# Values estimated by a neural network for known or invented materials

Calculations on Cd4P4Se8SO3 [P2/c] with ML-hybrid DFT (HSE06) yield a high-frequency dielectric constant of 5.4.
With ML-hybrid DFT (HSE06), we obtain for Ge replacing Sb (GeSb) in Na3SbO3 [I-43m] (remark: further charges may be stable) a (0/1−) CTL above the VBM of 2.0 eV.
With ML-r2SCAN+rVV10, we obtain for a neutral Y vacancy defect (VY) in AlMn2YTe4 [I-4] (Y-rich limit) an E_f of 2.4 eV.
Calculations on Mg4CuSr2Si3 [P-4m2] with ML-DFT (r2SCAN) yield a plasma energy of 3.3 eV.
Calculations on Sc24Ni7PtRh8 [P-6m2] with ML-DFT (r2SCAN) yield a predicted energy gap of 0.0 eV.
With ML-r2SCAN+U, we obtain for LaMoP2O8 [P-3m1] a predicted energy gap of 3.8 eV.
With ML-DFT (r2SCAN), we obtain for KCuFe2Se4 [P63/mmc] a modulus of elasticity in shear of 18 GPa.
Calculations on Sn/GaAs on GaP(001) with ML-HSE06 with spin–orbit coupling (remark: this method failed a lab check) yield a hole barrier from Sn into GaAs of 0.7 eV.
With ML-r2SCAN+rVV10, we obtain for the RhBr3 bilayer (remark: this method failed a lab check) a separation work of 0.23 J/m².
With an ML model of the study of adsorption in HSE06 (starting from r2SCAN+rVV10's structures), we obtain for the Rh3Er2Ge (01-12) surface [R-3m] a HSE06 ΔE_ads(O) of -1.4 eV.
With ML-r2SCAN+U, we obtain for Cs2UBr5F [Cm] an effective mass of holes of 18 m_e.
Calculations on amorphous Fe72B8Si11Ti9 with ML-DFT (r2SCAN) (remark: a learned potential made the glass) yield a formation energy per atom of -0.1 eV/atom.
With ML-DFT (r2SCAN), we obtain for amorphous La43Ta40Mg17 oxide (remark: a learned potential made the glass) an ε(0) of 21.
With ML-HSE06 with spin–orbit coupling, we obtain for Hg0.5Mg0.5S0.8125Se0.1875/In0.8125Al0.1875As on GaAs(001) (remark: this method failed a lab check) an electron barrier from Hg0.5Mg0.5S0.8125Se0.1875 into In0.8125Al0.1875As of 0.3 eV.
Calculations on Zn2MgRb2S4 [Amm2] with ML-DFT (r2SCAN) yield an effective mass of holes of 1.5 m_e.
With ML-DFT (r2SCAN), we obtain for RuMo2Cr3 [R3m] a predicted energy gap of 0.0 eV.
With ML-r2SCAN+rVV10, we obtain for monolayer ZrS3 on NbSe2 an energy per unit area to separate the interface into unrelaxed slabs of 0.3 J/m².
Calculations on Ba12S4N3F [Pm-3m] with ML-r2SCAN+rVV10 yield a ΔEf of -1.5 eV/atom.
Calculations on SrGaSn5 [Cm] with ML-DFT (r2SCAN) yield a ρ(300 K) of 55 μΩ-cm.
With ML-r2SCAN+rVV10, we obtain for RuAl2OS2 [P21] a predicted energy gap of 0.2 eV.
Calculations on In2MoO10Te2 [P21/c] with ML-hybrid DFT (HSE06) yield a predicted energy gap of 3.9 eV.
Calculations on P replacing O (PO) in Nb2Ba4O9 [P63/m] with ML-DD-RSH-CAM (remark: further charges may be stable) yield a (0/1−) CTL above the VBM of 4.0 eV.
With ML-r2SCAN+rVV10, we obtain for SnSrSb2 [I4/mcm] a modulus of elasticity in shear of 21 GPa.
With ML-DFT (r2SCAN), we obtain for InAg6Sr2 [P-3m1] a predicted energy gap of 0.0 eV.